Predictions of a model fitted to DFT for real and hypothetical materials (not simulated directly):

Compound; Method; n-type Schottky barrier [eV]
Al (001)/Sc2O3 (110); ML-r2SCAN+rVV10 with HSE06 band edges; 1.49